ML estimates:

## ScSe3Si [R-3], F at the Se position
ML-r²SCAN+rVV10 with HSE06 band edges results
remark: further charges may be stable
acceptor level (-1/0) above Ev: 1.77 eV

## CK2S3 [C2/c]
ML-r2SCAN results
remark: without LO-TO splitting
highest phonon wavenumber at q = 0 (without LO–TO splitting): 964 cm^-1

## Sn(100) on Si3N4(0001) (α-silicon nitride structure)
ML-r²SCAN+rVV10 results
remark: this method failed a lab check
work of separation W_sep: 0.92 J/m2

## amorphous Si0.65Sc0.31Al0.04O1.396N0.286
ML-r2SCAN results
remark: a learned potential made the glass
ΔE_form: -2.79 eV per atom

## junction between GaAs1−xSbx (x = 0.3125) and In0.0625Al0.1875Ga0.75As (substrate: InP(001))
ML-HSE06+SOC results
remark: this method failed a lab check
Ec(In0.0625Al0.1875Ga0.75As) - Ec(GaAs0.6875Sb0.3125): 0.03 eV

## LaO8Sb2Tl [C2/c]
ML-HSE06 results
predicted electronic band gap: 3.09 eV

## AgLa3S7Sn [P6_3]
ML-r²SCAN+rVV10 results
isotopically pure average lattice thermal conductivity at room temperature (r2SCAN, BTE): 1.74 W/(m K)

## LiBr(100)/BP(110) interface
ML-r²SCAN+rVV10 with HSE06 band edges results
Ev(LiBr) - Ev(BP): -1.90 eV

## BeO(10−10) covered by Fe(110)
ML-r²SCAN+rVV10 results
remark: this method failed a lab check
work of separation W_sep: 1.09 J/m2

## CuZn(SeO3)2 [P21/c], at 300 K
ML-r2SCAN results
lattice thermal conductivity without isotope scattering: 2.96 W/(m K)

## Pd4Se(001)/rhombohedral Ga2O3(01-12) interface
ML-r²SCAN+rVV10 results
remark: this method failed a lab check
work of separation W_sep: 1.67 J/m2

## Mg4Pd8SnTe2Zr2 [P4/mmm]
ML-r2SCAN results
intraband plasma frequency: 3.89 eV

## BeCu7F16 [P4_2/nmc]
ML-r2SCAN results
conduction-band effective mass: 12.4 m_0

## AlFeH6Na [P312]
ML-r2SCAN results
shear modulus of elasticity: 32.9 GPa

## Ge2LaPd [Cmcm]
ML-r2SCAN results
average linear thermal expansivity at room temperature: 11.9 ppm/°C

## NbB(111) covered by Ir(001)
ML-r²SCAN+rVV10 results
remark: this method failed a lab check
work of separation W_sep: 5.62 J/m2